Machine-learning estimates, not calculations

With ML-predicted r2SCAN+rVV10, we obtain for P6₃/mmc SrAgP(101̄0) on a P3̄m1 La₂O₃(0001) substrate an ideal work of separation of 0.47 J m-2.

With ML-predicted r2SCAN+rVV10, we obtain for P3̄1m PbSb₂O₆(101̄1) on a P2₁2₁2₁ BaSiO₃(001) substrate an ideal work of separation of 0.95 J m-2.

With ML-predicted r2SCAN+rVV10, we obtain for Fddd TiGe2(010) on R-3c InF3(11-20) (remark: this method failed a lab check: work of separation) an ideal work of separation of 1.32 J m-2.

Calculations on I4/mmm VNi₃(112) on a Fm3̄m CoSi₂(111) substrate with ML-predicted r2SCAN+rVV10 yield an ideal work of separation of 4.19 J m-2.